This document contains no calculations or measurements, only machine-learned estimates of what each named method would give. Some random noise has been added.

Note on an extra Cl atom between lattice sites paired with the Te-on-O substitution at nearest-neighbour distance in rutile SnO2: pairing energy (isolated neutral defects minus neutral pair, positive if bound) with ML-predicted HSE06 is 2.67 eV.
Result for the P_Se substitutional defect immediately neighbouring Zr at an interstitial site in ZnSe (remark: all defects neutral), ML-predicted HSE06 level, pair binding energy: 2.93 eV.
We report the ML-predicted HSE06 neutral-pair binding energy (positive when the pair is more stable than its separate neutral parts) for zinc-blende InP with substitutional Si on the P site sitting right next to an extra W atom between lattice sites as 1.81 eV.
Based on ML-predicted HSE06, the neutral binding energy (referenced to the two isolated neutral defects, positive if pairing is favoured) for the nearest-neighbour pair of an extra Co atom between lattice sites and a single S interstitial in 3C-SiC is estimated at 2.50 eV.
Question: For one Cr atom in an interstitial position immediately neighbouring one P atom in place of a host N atom in cubic BN, what is the pair binding strength (energy by which the neutral pair lies below its separate neutral constituents) in ML-predicted HSE06? Answer: 1.2 eV.
Modelling a defect pair in Si2N2O (Cmc21) with a single Sn atom replacing Si next to the Zn interstitial (remark: all defects neutral) with ML-predicted HSE06, one finds that the defect-pair binding energy is about 1.31 eV.
Method: ML-predicted HSE06; property: complex binding energy (sum of the two neutral formation energies minus that of the neutral pair); structure: one P atom in place of a host O atom and the C interstitial in adjacent positions in the rutile TiO2 lattice; value: about 1.0 eV.
For the neutral complex binding energy of the nearest-neighbour configuration of S at an interstitial site and Ag on the In sublattice in zinc-blende InP, ML-predicted HSE06 yields about 0.8 eV.
According to ML-predicted HSE06, the neutral-pair binding energy for C containing the Ti_i defect and Ag substituting for C as nearest neighbours equals 3.6 eV.
Method: ML-predicted HSE06; property: pair binding energy (neutral charge states, negative if unbound); structure: interstitial O directly beside the Ga vacancy in zinc-blende GaSb; value: about 0.76 eV.
Q: What is the ML-predicted HSE06 neutral-pair binding energy (positive when the pair is more stable than its separate neutral parts) for the first-neighbour pair formed by the Cl-on-Se substitution and a single W adatom in monolayer MoSe2? A: 2.4 eV.
Estimated binding energy (energy released when two neutral defects form a neutral pair) for Ag occupying one Ce site with a single Ag interstitial as its nearest neighbour in fluorite CeO2 (ML-predicted HSE06): 3.5 eV.
For interstitial Cu with S at an interstitial site as its nearest neighbour in zinc-blende ZnTe, the ML-predicted HSE06 neutral-pair binding energy is about 1.6 eV.
Here the defect-pair binding energy (all species neutral, positive for attraction) for the 1NN complex of substitutional Bi on the N site with vanadium at an interstitial site in cubic BN is given by ML-predicted HSE06 as about 0.5 eV.
We report the ML-predicted HSE06 pair binding energy for a defect pair in HfZrO4 with Fe at a site normally held by Zr next to a single Cr interstitial (remark: all defects neutral) as 6.9 eV.
For the neutral-state binding energy of the Cl_O substitutional defect in the first coordination shell of the Pd_i defect in bixbyite Y2O3, ML-predicted HSE06 yields 0.71 eV.
Checked the ML-predicted HSE06 defect-pair binding energy (all species neutral, positive for attraction) for a defect pair in cubic BN with O substituting for N next to the Pt interstitial and got 3.21 eV.
